Estimates for ideal, clean interfaces

Pm-3m HfRu(100) on P4/mmm Sr2Nb5O9(001) was studied in ML-estimated r2SCAN+rVV10, where its ideal work of separation equals 2.5 J m-2.
Within ML-estimated r2SCAN+rVV10, thorium mononitride (100) on a cubic hafnium oxide (111) substrate (remark: this method failed a lab check: work of separation) is found to have an ideal work of separation of 1.5 J m-2.
Within ML-estimated r2SCAN+rVV10, boron arsenide (111)B on an iron diarsenide (010) substrate is found to have an ideal work of separation of 1.3 J m-2.
Within ML-estimated r2SCAN+rVV10, zirconium monosilicide (001) on a diiridium phosphide (111) substrate is found to have an ideal work of separation of 3.9 J m-2.
Pm-3m Sr3SnO(100) on Pnma YAlO3(001) was studied in ML-estimated r2SCAN+rVV10 (remark: this method failed a lab check: work of separation), where its ideal work of separation equals 1 J m-2.
Within ML-estimated r2SCAN+rVV10, Fd-3m LaRu2(100) on R-3m KLaO2(10-14) (remark: this method failed a lab check: work of separation) is found to have an ideal work of separation of 1.6 J m-2.
Within ML-estimated r2SCAN+rVV10, tantalum (111) on a titanium dioxide (101) (P42/mnm) substrate (remark: this method failed a lab check: work of separation) is found to have an ideal work of separation of 2.8 J m-2.
Within ML-estimated r2SCAN+rVV10, P63/mmc Be(0001) on Fd-3m Si(111) (remark: this method failed a lab check: work of separation) is found to have an ideal work of separation of 2.4 J m-2.